Machine-learning estimates, not calculations

compound & space group & case & method & remark & result \\
\hline
hexagonal GeO2 & - & complex of an In atom occupying a Ge site and Nb on the Ge site & ML-predicted HSE06 & - & complex binding energy for total charge +1 0.41 eV \\
Si & Fd-3m & -1 state of Al on interstitial sites, diamond-cubic & ML-predicted HSE06 & - & migration enthalpy 1.02 eV \\
zinc-blende GaAs & F-43m & Sc on Ga's site next to Si on Ga's site & ML-HSE06 & - & binding energy (positive if they attract) (between neutral defects) 0.03 eV \\
α-Al2O3 & - & Cu interstitial beside a Cl atom occupying an O site & ML-estimated HSE06 & shallow levels aren't counted & thermodynamic charge transition level (+2/0) from the valence band 6.59 eV \\
crystalline InGaZnO4, with Ga and Zn ordered in rows & - & interstitial Mn paired with Ta at a site normally held by Zn at nearest-neighbour distance & ML-predicted HSE06 & shallow levels aren't counted & energy of the +2/+1 transition above the valence band top 2.77 eV \\
ZrO2 & P42/nmc & diffusing Au interstitials carrying total charge +3, tetragonal & ML-predicted r2SCAN & - & migration barrier 2.16 eV \\
HfO2 & Pca21 & extra Ni atom between lattice sites with one Lu atom in place of a host Hf atom as its nearest neighbour & surrogate HSE06 & shallow levels aren't counted & thermodynamic +1/0 level above the valence band 2.55 eV \\
orthorhombic Si2N2O & - & 0 state of diffusing Mn interstitials & surrogate r2SCAN & - & rate-limiting migration barrier 0.45 eV \\
wurtzite GaN & - & nearest-neighbor pair of a hydrogen interstitial and interstitial gallium & surrogate HSE06 & - & binding energy of the complex formed via Ga_i(+1) + H_i(+1) → Ga_i–H_i(+2) 1.2 eV \\
α-quartz SiO2 & - & substitutional Lu on the Si site next to the Na_i defect & surrogate HSE06 & shallow levels aren't counted & ε(+1/0) referenced to the valence band edge 1.13 eV \\
β-Ga2O3 & - & single Cu interstitial in the first coordination shell of substitutional Ti on the Ga site & ML-predicted HSE06 & - & binding energy, neutral complex from neutral partners 0.16 eV \\
rhombohedral LaAlO3 & - & Cu on La's site next to P on O's site & ML-HSE06 & - & pair binding energy at total charge -2 1.27 eV \\
ZnTe & F-43m & 1NN complex of O at a site normally held by Te with the Co interstitial & ML-HSE06 & - & energy lowering upon pairing, O_Te(0) + Co_i(-1) → O_Te–Co_i(-1) 0.47 eV \\
cuprite Cu2O & - & Ga on Cu's site next to Sn on Cu's site & ML-HSE06 & - & fixed-charge binding energy (q = 0) 0.25 eV \\
bulk 2H-MoS2 & - & S on Mo's site next to Ti on Mo's site & surrogate HSE06 & - & energy gain upon S_Mo(0) + Ti_Mo(-1) → S_Mo–Ti_Mo(-1) 0.46 eV \\
HfZrO4 & Pc & substitutional Li on the Hf sublattice beside La at a Hf site, an ordered alloy & surrogate HSE06 & - & binding energy of the -1 complex 0.96 eV \\
In2O3 & Ia-3 & Se migration by the interstitial mechanism, bixbyite, charge +2 & surrogate HSE06 & - & long-range migration barrier 1.41 eV \\
A-La2O3 & - & Si at a site normally held by O directly beside Mg at a site normally held by La & surrogate HSE06 & - & binding energy of the complex formed via Mg_La(-1) + Si_O(+2) → Mg_La–Si_O(+1) 1.71 eV \\
β-Si3N4 & - & Ga(i) in the -1 charge state & ML-predicted r2SCAN & - & hopping barrier for long-range diffusion 0.19 eV \\
2H-AlN & - & substitutional Mn on the Al site next to the W-on-Al substitution & surrogate HSE06 & shallow levels aren't counted & location of ε(+2/+1) above the valence band edge 1.87 eV \\
CdTe & F-43m & Ge migration by the interstitial mechanism, zinc-blende, charge -2 & surrogate r2SCAN & - & hopping barrier for long-range diffusion 0.82 eV \\
hafnon (HfSiO4) & - & interstitial Cu as a nearest neighbour of one Al atom in place of a host Si atom & estimated HSE06 & - & binding energy for E_F pinned at the conduction band's bottom -0.17 eV \\
bulk 2H-WSe2 & - & Mg replacing a W atom next to a H interstitial & ML-predicted HSE06 & - & pair binding energy (Mg_W(-2) + H_i(+1) → Mg_W–H_i(-1)) 1.25 eV \\
2H-WS2 & - & nearest-neighbor pair of a Si_W substitution and substitutional C on the S sublattice & ML-estimated HSE06 & - & neutral-state association energy 0.51 eV \\